Formula	Space group	Theory	Compression modulus [GPa]
Pt<sub>2</sub>AlLa<sub>2</sub>	P4/mbm	ML-DFT (r2SCAN)	91
Pd<sub>5</sub>ScSi	P4/mmm	ML-DFT (r2SCAN)	167
Ge<sub>4</sub>TaTe<sub>4</sub>	I4/m	ML-r2SCAN+rVV10	44
Zn3Sb2As4	I4122	ML-DFT (r2SCAN)	52